Estimates from a network trained on simulations for real and hypothetical materials.

amorphous SiO2/HfO2 with an oxide layer of 75% Tc and 25% Sn | ML-r2SCAN (remark: a learned potential made the glass; this method failed a lab check; the HfO2 is largely crystalline) | Vth shift: -0.147 V
Ru2(PO4)Cl (space group Pna2_1) | ML-HSE06 | estimated bandgap: 2.34 eV